Surrogate-model predictions

Within estimated r²SCAN+rVV10, the fcc Pt (100)/bcc Cs (100) interface is found to have a work of separation of 1.9 J/m². the tetragonal Ta₂Si (112)/tetragonal ZrS (001) interface was studied in estimated r²SCAN+rVV10, where its work of separation equals 1.9 J/m².